Predictions of a model fitted to DFT for known or invented materials (not first-principles results).

When InMnYSe3 (No. 63) is calculated with ML-r2SCAN+rVV10, the mean electron mass is 1.9 m_e.
We ran ML-r²SCAN on MgCaSi2O6 (No. 148) and found that its mean electron mass is 0.5 m_e.
We ran ML-r2SCAN+rVV10 on Si11H16SN4O5 (P21) and found that its mean electron mass is 4 m_e.
We ran ML-r²SCAN on Hf2SnO6 (C2/m) and found that its mean electron mass is 0.5 m_e.
When Se17H18O5 (No. 5) is calculated with ML-r2SCAN+rVV10, the mean electron mass is 2.0 m_e.
When SnPoSeS2 (No. 166) is calculated with ML-r²SCAN, the mean electron mass is 0.22 m_e.
We ran ML-r2SCAN+rVV10 on Mn4HTe2Br3 (No. 17) and found that its mean electron mass is 2.7 m_e.
We ran ML-r2SCAN+rVV10 on AgLaCaTe3 (No. 62) and found that its mean electron mass is 0.7 m_e.
When MgSr2Sb2 (No. 36) is calculated with ML-r2SCAN+rVV10, the mean electron mass is 0.3 m_e.
When MoAl2ScO6 (No. 164) is calculated with ML-r2SCAN+U, the mean electron mass is 2.7 m_e.
We ran ML-r2SCAN+U on CrCoO4 (No. 63) and found that its mean electron mass is 3 m_e.
We ran ML-r²SCAN on SmLiF4 (No. 144) and found that its mean electron mass is 3 m_e.